Approximate values: calculated results with some random noise added.

According to approximate r²SCAN, the unrelaxed W$_{sep}$ for the crystalline OsRh–a-HfSiO$_4$ interface, interfacial oxygen 7 nm⁻² (remark: a learned potential made the glass) equals 0.83 J/m².
The approximate r2SCAN+rVV10 with HSE06 band edges data give the φ$_{Bn}$ for CuPd(110) on top of LiCl(110) as 4.42 eV.
In approximate r²SCAN, the upper bound on the 3D migration barrier associated with Cu$_{\mathrm{i}}$ migration in orthorhombic HfO$_2$ (Pca2$_1$, polar orthorhombic, q=+2, unpaired electrons: 1) is about 2.9 eV.
Estimated upper bound on the 3D migration barrier for Zn$_{\mathrm{i}}$ migration in monoclinic HfO$_4$Zr (Pc, ordered ferroelectric, q=+2) (approximate r²SCAN): 3.6 eV.
The W$_{sep}$ that approximate r2SCAN+rVV10 assigns to Ca(001) on top of C-ended Ti$_3$AlC(001) is 2.04 J/m².
In the approximate r²SCAN description of substitutional P on the As site at the Al$_{0.25}$Ga$_{0.75}$As/GaAs(001) interface (impurity sheet density 0.78×10¹⁴ cm⁻²), the band offset shift (Al$_{0.25}$Ga$_{0.75}$As − GaAs) is about -0.01 eV.
Approximate HSE06 predicts the metastable charge-state transition level (0/-1) under the CBM for V$_{\mathrm{As}}$ in zinc-blende AsGa (F$\bar{4}$3m) (remark: v_As can rearrange into a lower defect) to be 0.4 eV.
Next is La on Zr's site next to Sr on Zr's site in monoclinic ZrO2 (P21/c) (remark: the host may rearrange around La_Zr–Sr_Zr(0); the host may rearrange around Sr_Zr(0)), where approximate HSE06 puts the binding energy of the complex (neutral pair from neutral constituents, > 0 is attractive) at about 0.38 eV.
As for the V$_{\mathrm{Al}}$-Hf$_{\mathrm{Al}}$ associate in theta-Al$_2$O$_3$, the binding energy of the complex (Hf$_{\mathrm{Al}}^{+1}$ + V$_{\mathrm{Al}}^{-1}$ -> (Hf$_{\mathrm{Al}}$-V$_{\mathrm{Al}}$)$^{0}$, > 0 is attractive) with approximate HSE06 comes out at about 1.0 eV.
